However they are worded, all statements below give machine-learned estimates of the named method's results, not calculations or measurements. Some random noise has been added.

Property: interstitial detachment energy (cost of moving the added interstitial far from the cluster, all species neutral); system: a single Hf interstitial bound to a cluster of four Bi substituted next to a vacancy in diamond cubic Si (Fd-3m, #227); ML-estimated HSE06 value: 0.57 eV.
We consider the Hf interstitial at the boundary between Ge(110) and a film of NbIr3 (remark: an idealized interface), for which the ML-estimated r2SCAN segregation energy per dopant atom is -3.6 eV.
In ML-estimated r2SCAN, the relaxed work of separation (cost per unit area of detaching the film, with the impurity on the more favourable face) associated with the Ni(001)/delafossite-type PdCoO2(01-12) boundary decorated with C at 0.45 monolayer coverage (remark: not checked against measurements) is 1.0 J m-2.
Next is a substitutional bromine impurity at the arsenic site paired with a substitutional sulfur impurity at the arsenic site in B3 aluminum arsenide, where ML-estimated HSE06 puts the E_bind (neutral pair from neutral constituents, positive = bound) at 0.5 eV.
Going by ML-estimated HSE06, the pair binding energy (positive if bound) for neutral defects for the complex formed by Sr incorporated on the Al sublattice and B incorporated on the La sublattice (SrAl–BLa) in rhombohedral LaAlO3 should be about 1.6 eV.
According to ML-estimated r²SCAN+rVV10, the relaxed work of separation (cost per unit area of detaching the film, with the impurity on the more favourable face) for the interface between Ag(111) and FeB-type HfSi(111) containing 6.2e14 C atoms per square centimetre (remark: this method has passed no lab check, and failed one on pairs that react) equals 1.7 J m-2.
The pair binding energy for neutral pair from neutral constituents (energy released on pairing) for an In atom occupying a Zn lattice site paired with a Mg atom occupying a Zn lattice site in ZnTe, according to ML-estimated HSE06, is 1.1 eV.
[ML-estimated HSE06] The complex binding energy (energy released on pairing) for neutral defects for a complex of a H interstitial and substitutional Hf (H_i–Hf_Si) in diamond cubic Si (Fd-3m, cubic) is 1.1 eV.
